Machine-learning estimates, not calculations

Calculations on Be on Hf's site next to interstitial N in monoclinic HfO2 [P21/c] with ML-predicted DFT-HSE06 (remark: shallow levels aren't counted) yield a transition level (+3/+1) above E_v of 0.94 eV.
With ML-estimated DFT-HSE06, we obtain for silicon-site potassium complexed with an interstitial chromium atom (K_Si–Cr_i) in alpha-quartz SiO2 [P3_221, trigonal] (remark: shallow levels aren't counted) a donor level (+1/0) above E_v of 2.73 eV.
With ML-estimated DFT-HSE06, we obtain for a substitutional indium impurity complexed with a substitutional nitrogen impurity (In_C–N_C) in diamond (C) (remark: shallow levels aren't counted) a double acceptor level (-1/-2) above E_v of 5.04 eV.
Calculations on vacancy-mediated lanthanum diffusion on the zinc sublattice in zinc blende ZnS (charge state -1) with ML-estimated DFT-r2SCAN yield a migration barrier of 1.79 eV.
Calculations on oxygen-site fluorine complexed with magnesium-site lanthanum (F_O–La_Mg) in periclase (MgO) with ML-predicted DFT-HSE06 yield a pairing energy (F_O (q = +1) + La_Mg (q = +1) + 2 e⁻ -> (F_O–La_Mg) (q = 0), energy released on pairing) of 0.65 eV.
Calculations on vacancy-mediated carbon diffusion on the phosphorus sublattice in zinc blende GaP (charge state 0) with surrogate DFT-HSE06 yield a migration barrier of 2.8 eV.
Calculations on vacancy-mediated ruthenium diffusion on the nitrogen sublattice in WC-type TaN with ML-estimated DFT-r2SCAN yield a migration barrier of 4.98 eV.
Calculations on a substitutional chlorine impurity complexed with a substitutional zinc impurity (Cl_Ge–Zn_Ge) in Ge-I with ML-predicted DFT-HSE06 (remark: shallow levels aren't counted) yield an acceptor ionization energy (0/-1) of 0.67 eV.
Calculations on zirconium-site boron complexed with zirconium-site niobium (B_Zr–Nb_Zr) in m-ZrO2 with ML-estimated DFT-HSE06 yield a pairing energy (E_F at midgap, energy released on pairing) of 0.49 eV.
With ML-estimated DFT-HSE06, we obtain for an interstitial chromium atom complexed with an interstitial vanadium atom in diamond cubic Si (remark: shallow levels aren't counted) a donor ionization energy (+1/0) of 0.08 eV.
With estimated DFT-HSE06, we obtain for In on Hf's site next to P on O's site in HfZrO4 [Pc] (an ordered alloy) a pairing energy (neutral pair from neutral constituents, energy released on pairing) of 2.78 eV.
With surrogate DFT-r2SCAN, we obtain for S migration by the vacancy mechanism in SnO [P4/nmm] (tetragonal, on O's site, paired with a vacancy of O, charge +2) a migration barrier of 1.38 eV.